Estimates, from a fitted model

For each compound: ML-estimated elastic constant c11 [GPa]; ML-estimated Young's modulus [GPa]; ML-estimated polycrystalline bulk modulus [GPa]; ML-estimated heat conductivity [W/(m K)]
BaSn4P4N2O20 | 129, 90, 65, 2.38
Fe-Ir compound Fe0.19Ir0.81 | 475, 452, 305, 42.4
Au-Pd compound Au3.01Pd0.99 | 204, 97, 173, 195
Cs5Cd2I9 | 18.3, 12.1, 9.3, 0.421
cubic manganese germanide Mn2Ge (Fm-3m) | 148, 136, 85, 7.2
terbium ruthenium copper boride TbRu0.8Cu1.2B2 | 282, 213, 151, 19.7
Ni1.02O1.98S0.02 | 276, 127, 79, 31.4
Eu-Tl-Hg compound Eu2TlHg | 56, 46.7, 33.2, 13.4
F2 | 6.3, 8.9, 4.01, 2.33
SiAg | 138, 103, 92, 23.0
Fe-Rh-Ni compound FeRhNi | 239, 200, 191, 53
LiSO3 | 53, 40.8, 26.5, 2.29
Nb0.8Sm0.2 | 157, 77, 121, 13.0
ordered Ge0.5Sn0.5Se2 | 37.9, 31.5, 20.9, 1.50
rubidium barium fluoride RbBaF3 | 71, 44.8, 38.0, 1.89
Ca0.081Mg0.069Al1.9Ga2.925Si2.88Ge0.12O12 (Ia-3d) | 308, 235, 175, 4.26
Ti0.8Ni0.2B2 | 586, 498, 233, 56
Ni-Mg compound NiMg4 | 82, 68, 52, 43.7
Ce0.56Ho0.44 | 39.3, 39.2, 27.0, 7.8
AlCO3 | 343, 211, 128, 9.5
C4N9 | 24.1, 19.4, 13.0, 12.3
InSbS4 | 48.0, 37.4, 27.1, 1.54
Al0.9Mg0.03Zn0.0665S0.0035 | 116, 96, 74, 57
lead tin oxide PbSn6O8 | 66, 55, 34.4, 2.00
PZn | 140, 123, 80, 3.11
cesium rubidium chloride Cs0.53Rb0.47Cl | 36.7, 21.4, 17.1, 0.90
Mg2C (dimagnesium carbide) | 273, 196, 98, 20.3
MnTi0.01Cr0.99Ni2 | 206, 205, 148, 27.5
aluminum molybdenum selenide Al4Mo3Se12 | 76, 54, 37.9, 3.46
Re-Fe compound Re0.88Fe0.12 | 555, 437, 362, 26.6
CeV2Ga12Ir4Pd10 | 233, 161, 165, 8.3
rhombohedral Nd-Ho compound Nd0.2Ho0.8 (R-3m) | 71, 58, 40.2, 9.0